Properties predicted by machine learning for materials that may not exist (not first-principles results):

We ran ML-r²SCAN+rVV10 with HSE06 band edges on bismuth substituting for lead in PbTe (lead(II) telluride) (Fm-3m) (under the most favorable growth conditions for the defect) (remark: further charges may be stable) and found that its defect formation energy at mid-gap is 0.0 eV.
When CdSe (10-10) with a TaPd2 overlayer is calculated with ML-r²SCAN with HSE06 band edges (remark: this method failed a lab check), the electron injection barrier is -0.1 eV.
When amorphous Ni87Zr13 is calculated with ML-r²SCAN (remark: a learned potential made the glass; the modulus is about 15% above a fully relaxed glass's), the Young's modulus is 124 GPa.
When amorphous Zr55N21B14Ti10 oxide is calculated with ML-r²SCAN (remark: a learned potential made the glass), the dielectric constant κ (static) is 19.
We ran ML-HSE06 on C2H2CaO4 (calcium diformate) (P4_32_12) and found that its predicted Eg is 6.7 eV.
We ran ML-r²SCAN+rVV10 on Cr2RhCo6 (P-31m) and found that its bulk modulus is 185 GPa.
We ran ML-r²SCAN on a neutral carbon vacancy in V4ZnCSN (P3m1) (C-rich conditions) and found that its formation enthalpy is 1.5 eV.
When a-AlNbO4 in contact with Si is calculated with ML-r²SCAN with hybrid band edges (remark: a learned potential made the glass; this method failed a lab check), the conduction-band offset ΔEc (AlNbO4 relative to Si) is 0.5 eV.
We ran ML-r²SCAN with HSE06's shift on amorphous Si0.69Al0.19Ca0.12Ox (remark: a learned potential made the glass; this method failed a lab check) and found that its predicted Tauc-plot optical bandgap is 6.9 eV.
We ran an ML model of the study of adsorption in HSE06 (starting from r²SCAN's structures) on the Hf3TaN4 (100) surface (Pm-3m) and found that its HSE06-calculated sulfur adsorption energy ΔE_S is -2.2 eV.
When amorphous Ga–Te–Se (38 at.% Ga, 24 at.% Te and 38 at.% Se) is calculated with ML-r²SCAN+rVV10 (remark: a learned potential made the glass), the energy of formation is -0.4 eV/atom.
When Y2Ni4CuSb3 (P2/m) is calculated with ML-r²SCAN, the formation enthalpy is -0.6 eV/atom.
We ran ML-r²SCAN with hybrid band edges on amorphous Zr0.6Pr0.4O1.8 on GaN (remark: a learned potential made the glass; this method failed a lab check; 4f levels left out) and found that its conduction-band offset ΔEc (Zr0.6Pr0.4O1.8 relative to GaN) is 1.5 eV.
We ran ML-r²SCAN+rVV10 on non-crystalline Si0.67Y0.27Al0.06OxNy (N/(N+O) = 0.25) (remark: a learned potential made the glass) and found that its energy of formation is -2.7 eV/atom.
We ran ML-r²SCAN+rVV10 with HSE06 band edges on CuZn(110) on MoO3(100) (molybdite structure) and found that its electron injection barrier is 0.4 eV.
When P63/mmc LiNbO2(0001) on P2/c ScTaO4(010) is calculated with ML-r²SCAN+rVV10 (remark: this method failed a lab check), the interfacial work of separation is 1.0 J/m^2.